Calculated results with some random noise added

{"compound": "ferroelectric orthorhombic HfO2", "system": "N_O-Ta_Hf", "method": "approximate HSE06", "remark": "some electrons of N_O–Ta_Hf(-3) may be the host's own", "binding energy of the complex (energy cost of separating the pair) for N_O (q = -1) + Ta_Hf (q = -2) → (N_O-Ta_Hf) (q = -3) [eV]": 0.08}
{"compound": "wurtzite GaN", "system": "Be_Ga-Ca_Ga", "method": "approximate HSE06", "binding energy of the complex (energy cost of separating the pair) for Be_Ga (q = -1) + Ca_Ga (q = -1) → (Be_Ga-Ca_Ga) (q = -2) [eV]": -0.6}